Estimated by a model fitted to DFT

1. rhombohedral Bi(011̄2) on top of orthorhombic ZrGe(110): ML-estimated r2SCAN+rVV10 work of separation 1.27 J/m^2
2. monoclinic TaAs₂(201̄) on top of monoclinic Pt₅Se₄(001): ML-estimated r2SCAN+rVV10 work of separation 1.35 J/m^2
3. cubic PtAl(110) on top of cubic CaF₂(110): ML-estimated r2SCAN+rVV10 (remark: this method failed a lab check: work of separation) work of separation 1.07 J/m^2
4. cubic Ni(100) on top of tetragonal RuO₂(110): ML-estimated r2SCAN+rVV10 work of separation 2.62 J/m^2
5. tetragonal GeO₂(100) on top of orthorhombic GeSe(100): ML-estimated r2SCAN+rVV10 work of separation 0.32 J/m^2
6. Zr(0001) on BaSO4(100) (baryte structure): ML-estimated r2SCAN+rVV10 (remark: this method failed a lab check: a work of adhesion's change between two substrates) work of separation 1.15 J/m^2
7. tetragonal Ti₅Te₄(100) on top of rhombohedral Bi₂Se₃(0001): ML-estimated r2SCAN+rVV10 (remark: this method failed a lab check: work of separation) work of separation 0.26 J/m^2
8. P63/mmc Os(10-10) on R-3 ZnSnF6(01-12): ML-estimated r2SCAN+rVV10 (remark: this method failed a lab check: work of separation) work of separation 0.63 J/m^2
9. rhombohedral BaSnF₆(011̄2) on top of SiO₂(001) (P4₁2₁2): ML-estimated r2SCAN+rVV10 work of separation 1.94 J/m^2
10. Na(110) on TiAl-ended Ti3AlC(111) (antiperovskite structure): ML-estimated r2SCAN+rVV10 (remark: this method has passed no lab check, and failed one on pairs that react) work of separation 1.21 J/m^2
11. orthorhombic AlGaN₂(100) [wurtzite (11-20)] on top of monoclinic Ta₂O₅(100): ML-estimated r2SCAN+rVV10 work of separation 2.74 J/m^2
12. Ca(111) in contact with S-terminated Ti₂SC(0001): ML-estimated r2SCAN+rVV10 (remark: this method has passed no lab check, and failed one on pairs that react) work of separation 2.78 J/m^2